Estimated by a model fitted to DFT

| compound | space group | case | theory | result |
|---|---|---|---|---|
| β-gallia | C2/m | hafnium-chromium pair (Hf_{Ga}–Cr_{i}) | ML-predicted HSE06 | binding energy of the complex for (Hf_{Ga}-Cr_{i}) (q = +2) formed from Hf_{Ga} (q = +1) + Cr_{i} (q = +1) (energy released on pairing) -0.42 eV |
| tetragonal strontium titanium oxide | I4/mcm | migration of the cadmium interstitial, 2+ charge state | ML-estimated r2SCAN | migration barrier 0.98 eV |